Surrogate-model predictions for possibly hypothetical materials (not calculations)

[ML-DFT (r2SCAN)] RbMn4Ag3Se8O32 in No. 19: mh* = 20.2 m_0
[ML-r²SCAN+rVV10 with HSE06 band edges] CaTe(100) (Fm-3m)/Si(110) (Fd-3m), coincidence cell 3: barrier height for holes going from CaTe to Si = -0.78 eV
[ML-r²SCAN+U] ZnNbSi2O6 in No. 15: G-modulus = 50 GPa
[ML-DD-RSH-CAM] Bi2TiO5 in No. 62, interstitial H (H_i) (remark: further charges may be stable): charge-state transition level (+/0) referenced to the VBM = 3.43 eV
[ML-HSE06 + spin-orbit coupling] Al0.5625Ga0.4375As/GaAs0.5625Sb0.4375 interface, coherently strained to (001)-oriented InP (remark: this method failed a lab check): barrier height for holes going from Al0.5625Ga0.4375As to GaAs0.5625Sb0.4375 = -0.52 eV
[ML-DFT (r2SCAN)] LuB3O6 in No. 60, temperature: 300: lattice contribution to the thermal conductivity at 300 K (directional average, single isotope per element, r2SCAN + BTE) = 5.2 W m-1 K-1
[ML-DFT (r2SCAN)] Zr in No. 194, dilute Ru solute: heat of solution with respect to the pure elemental solute = 0.43 eV
[ML-r²SCAN on a learned potential's paths] Ru in No. 194, Ru vacancy hopping, path: the easiest: migration energy = 1.99 eV
[ML-DFT (r2SCAN)] melt-quenched amorphous Ge–As–Se (26 at.% Ge, 29 at.% As and 45 at.% Se) (remark: a learned potential made the glass): εs = 12.0
[ML-r²SCAN+rVV10] CsRbB2Br8 in No. 147: effective mass of electrons = 0.73 m_0
[ML-DFT (r2SCAN)] CrIr5 in No. 53: K0 = 333 GPa
[ML-DFT (r2SCAN)] Mn8O3N2 in No. 12: estimated band gap = 0.00 eV
[ML-DFT (r2SCAN)] Ca3Ni4Pd7 in No. 12: plasma frequency = 2.97 eV
[ML-DFT (r2SCAN)] Sc2TaAgC2 in No. 194, (30-31) face: E_vac − EF = 3.36 eV
[ML-RPBE] GaBiTe in No. 198, (100) face: ΔE_N (RPBE) = 1.49 eV
[ML-DFT (r2SCAN)] LiAl2TaN4 in No. 31, (120) face: ionisation energy = 5.20 eV
[ML-hybrid DFT (HSE06)] Ag5Bi3RuO10 in Cc: estimated band gap = 1.18 eV
[ML-r²SCAN+rVV10 with HSE06 band edges] CaSb2O6(10-11) (P-31m)/TlF3(010) (Pnma): barrier height for holes going from CaSb2O6 to TlF3 = 1.44 eV
[ML-r²SCAN+rVV10] Sr2In3 in No. 164, (10-11) face: γ_surf = 0.68 J/m²
[ML-DFT (r2SCAN)] AgBi2S3F in No. 11: K0 = 55 GPa
[ML-r²SCAN+rVV10] 2L-Nb2CuS4 (remark: this method failed a lab check): separation energy per unit area = 0.404 J/m²
[ML-DFT (r2SCAN)] crystalline NiRu/a-ZrO2 gate stack (remark: a learned potential made the glass): unrelaxed work of separation = 1.68 J/m²
[ML-hybrid DFT (HSE06)] Na2CaThF8 in No. 119: high-frequency dielectric constant = 2.14
[ML-DFT (r2SCAN)] Ac2Pt in No. 25: estimated band gap = 0.00 eV